# ML estimates for materials that may not exist (not first-principles results)

Calculations on an YAg (110) contact to BAs (110) with ML-r2SCAN+rVV10 with HSE06 band edges (remark: this method failed a lab check) yield an electron barrier of 1.3 eV. With ML-r2SCAN+rVV10 with HSE06 band edges, we obtain for a Mn2Au (001) contact to CdO (100) (remark: this method failed a lab check) an electron barrier of -1.0 eV.